Approximate values: calculated results with some random noise added.

Within the approximate r²SCAN+rVV10 with HSE06 band edges approximation, the VBM of LaOI relative to BN for a vertical BN/LaOI heterostructure of monolayers (remark: this method failed a lab check: barrier for holes) takes the value about -0.60 eV.
In approximate r²SCAN+rVV10 with HSE06 band edges, the VBM of BiTeI relative to GeH associated with a vertical GeH/BiTeI heterostructure of monolayers (remark: unreliable, as it has next to no gap; this method failed a lab check: barrier for holes) is about -1.23 eV.
Result for a vertical SnS2/SbI3 heterostructure of monolayers (remark: this method failed a lab check: barrier for holes), approximate r²SCAN+rVV10 with HSE06 band edges level, VBM of SbI3 relative to SnS2: 1.0 eV.
Within approximate r²SCAN+rVV10 with HSE06 band edges, the VBM of LaOCl relative to InOCl for a vertical InOCl/LaOCl heterostructure of monolayers (remark: this method failed a lab check: barrier for holes) comes to 0.45 eV.
Question: For BiTeBr on MoTe2 (remark: unreliable, as it has next to no gap; this method failed a lab check: barrier for holes), what is the VBM of MoTe2 relative to BiTeBr in approximate r²SCAN+rVV10 with HSE06 band edges? Answer: 1.71 eV.
Estimated VBM of HfS2 relative to CF for CF on HfS2 (remark: this method failed a lab check: barrier for holes) (approximate r²SCAN+rVV10 with HSE06 band edges): 2.1 eV.
Approximate r²SCAN+rVV10 with HSE06 band edges | a vertical Mo0.75W0.25Se2/WTeSe heterostructure of monolayers (remark: this method failed a lab check: barrier for holes) | VBM of WTeSe relative to Mo0.75W0.25Se2 | about 0.30 eV
The VBM of SnS2 relative to MgBr2 obtained with approximate r²SCAN+rVV10 with HSE06 band edges for a vertical MgBr2/SnS2 heterostructure of monolayers (remark: this method failed a lab check: barrier for holes) is 0.4 eV.
For a system consisting of a vertical BiOI/MoSi2N4 heterostructure of monolayers (remark: this method failed a lab check: barrier for holes), the approximate r²SCAN+rVV10 with HSE06 band edges VBM of MoSi2N4 relative to BiOI is 0.79 eV.
The approximate r²SCAN+rVV10 with HSE06 band edges VBM of ZrS3 relative to MgAl2S4 for a vertical MgAl2S4/ZrS3 heterostructure of monolayers (remark: this method failed a lab check: barrier for holes) is about -0.67 eV.
The short answer is that the approximate r²SCAN+rVV10 with HSE06 band edges VBM of PtS2 relative to SnS2 for SnS2 on PtS2 (remark: this method failed a lab check: barrier for holes) is about 0.5 eV.
Note on a vertical SbI3/Bi2Te2S heterostructure of monolayers (remark: this method failed a lab check: barrier for holes): VBM of Bi2Te2S relative to SbI3 with approximate r²SCAN+rVV10 with HSE06 band edges is 1.07 eV.
According to approximate r²SCAN+rVV10 with HSE06 band edges, the VBM of arsenene relative to LaOBr for a vertical LaOBr/arsenene heterostructure of monolayers (remark: this method failed a lab check: barrier for holes) equals about 2.34 eV.
Approximate r²SCAN+rVV10 with HSE06 band edges | a vertical PtTeS/TeO2 heterostructure of monolayers (remark: this method failed a lab check: barrier for holes) | VBM of TeO2 relative to PtTeS | -0.46 eV
[approximate r²SCAN+rVV10 with HSE06 band edges] The VBM of Mo0.5W0.5Se2 relative to GaSe for a vertical GaSe/Mo0.5W0.5Se2 heterostructure of monolayers (remark: this method failed a lab check: barrier for holes) is about 0.8 eV.
Within the approximate r²SCAN+rVV10 with HSE06 band edges approximation, the VBM of WSi2N4 relative to GaS for a vertical GaS/WSi2N4 heterostructure of monolayers (remark: this method failed a lab check: barrier for holes) takes the value 0.85 eV.
